| Formula | Symmetry | Case | Functional | Remark | Result |
|---|---|---|---|---|---|
| WZnSiN4 | #6 | neutral missing nitrogen atom (V_N), N-rich conditions | ML-r2SCAN | - | defect formation enthalpy ΔH_f 2.7 eV |
| SiO2/HfO2 (amorphous, oxide dipole layer with Ra/Yb = 50/50) | - | - | ML-r2SCAN | a learned potential made the glass; this method failed a lab check; the HfO2 is largely crystalline | ΔV_T -0.77 V |
| PtNi3Ca2P4 | #115 | - | ML-r2SCAN | - | E_form -0.9 eV/atom |
| amorphous SiO2–Y2O3 (92.5 mol% SiO2, 7.5 mol% Y2O3) | - | - | ML-r2SCAN | a learned potential made the glass | estimated energy gap including band tails 4.9 eV |
| Y6GeAs2Te3 | #12 | - | ML-r2SCAN | - | Drude plasma energy ħΩ_p 3.6 eV |
| Pb10MoAl6F42 | #14 | - | ML-r²SCAN+rVV10 | without LO-TO splitting | highest optical phonon frequency at Γ 700 cm-1 |
| WFe2Be3 | P6/mmm | - | ML-r2SCAN | - | E_form 0.0 eV/atom |
| amorphous Si69Y31 oxynitride with 27% N | - | - | ML-r2SCAN | a learned potential made the glass | estimated energy gap including band tails 3.7 eV |
| Ti2SrBaO6 | #98 | (213) slab | ML-r2SCAN | - | ionization energy 6.0 eV |
| rhombohedral PrAlO3 (11-20)/orthorhombic Sr2Si (001) | - | - | ML-r²SCAN+rVV10 | this method failed a lab check | work per unit area to separate the interface into two free surfaces 1.1 J/m^2 |
| Mg5TiO6 | P-3m1 | - | ML-HSE06 with spin-orbit coupling where it matters, over all directions | - | conduction-band effective mass 0.8 m₀ |
| interface between Y (0001) and Sc2Si2O7 (110) (thortveitite structure) | - | - | ML-r²SCAN+rVV10 with HSE06 band edges | - | n-type SBH 1.2 eV |
| KTaO3/Ba0.5Sr0.5TiO3 heterojunction grown on AgNbO3(001) | - | - | an ML model of a dielectric-dependent hybrid with spin–orbit coupling | this method failed a lab check | valence band offset (KTaO3 relative to Ba0.5Sr0.5TiO3) -0.5 eV |
| Mn2Li2Si2O7 | #40 | (110) slab, from the bulk band edges | ML-HSE06 | - | ionization energy 6.0 eV |
| BiAlO3/LaGaO3 heterojunction grown on SrTiO3(001) | - | - | an ML model of a dielectric-dependent hybrid with spin–orbit coupling | this method failed a lab check | valence band offset (BiAlO3 relative to LaGaO3) 0.8 eV |
| interface between Bi (0001) and Sc2Si2O7 (110) (thortveitite structure) | - | - | ML-r²SCAN+rVV10 | this method failed a lab check | reversible work per unit area to separate the interface into two free surfaces 0.3 J/m^2 |
| Au4Ga3 | #139 | neutral missing gallium atom (V_Ga), Ga-rich conditions | ML-r2SCAN | - | defect formation enthalpy ΔH_f 0.2 eV |
| La5PC8Se13 | #166 | paired C-on-Se and Se-on-C antisites, charge: 0 | ML-r²SCAN+rVV10 | - | energy cost of swapping two nearby atoms 4.0 eV |
| Al4Pt3 | #166 | paired Pt-on-Al and Al-on-Pt antisites, charge: 0 | ML-r²SCAN+rVV10 | - | energy cost of swapping two nearby atoms 2.6 eV |
| SiO2 (001) (P41212)/monoclinic La2Si2O7 (011) stack | - | - | ML-r²SCAN+rVV10 with HSE06 band edges | - | valence band offset (SiO2 relative to La2Si2O7) -1.3 eV |
| 1L-WS2 in contact with NbS2 | - | - | ML-r²SCAN+rVV10 with HSE06 band edges | this method failed a lab check | n-type SBH 2.0 eV |
| Sc3Se3S | #38 | - | ML-r²SCAN+rVV10 | - | estimated band gap 0.0 eV |
| HfO2 with a largely disordered RuSr overlayer | - | - | ML-r2SCAN | a learned potential made the glass | work per unit area to separate the interface without relaxation 3.2 J/m^2 |
| amorphous Zr0.68Lu0.32O0.74N0.74 | - | - | ML-r²SCAN with HSE06's shift | a learned potential made the glass; this method failed a lab check | estimated Tauc gap energy E_T 3.0 eV |
| Ti6WAl5 | Cmmm | - | ML-r2SCAN | - | Drude plasma energy ħΩ_p 2.2 eV |
| amorphous Si65Zr25Mg10 oxynitride with 16% N | - | - | ML-r²SCAN+rVV10 | a learned potential made the glass | formation energy per atom -2.8 eV/atom |
| Sc4BPt3 | #47 | neutral missing platinum atom (V_Pt), Pt-rich conditions | ML-r2SCAN | - | defect formation enthalpy ΔH_f 2.4 eV |
| Cd8Zn3Ca18O29 | #7 | - | ML-HSE06 | - | estimated band gap 3.1 eV |
| PtSn52Cd6 | #87 | - | ML-r2SCAN | - | bulk resistivity at room temperature 90 μΩ·cm |
| Ba0.5Pb0.5TiO3/AgNbO3 heterojunction grown on SrHf0.25Ti0.75O3(001) | - | - | an ML model of a dielectric-dependent hybrid with spin–orbit coupling | this method failed a lab check | conduction band offset (AgNbO3 relative to Ba0.5Pb0.5TiO3) -0.4 eV |
| amorphous As40Se38S22 (at.%) | - | - | ML-r²SCAN+rVV10 | a learned potential made the glass | elastic modulus (E) 15 GPa |
| Sc2O3 | Ia-3 | neutral O vacancy, O-rich | ML-r2SCAN | - | defect formation enthalpy ΔH_f 7.0 eV |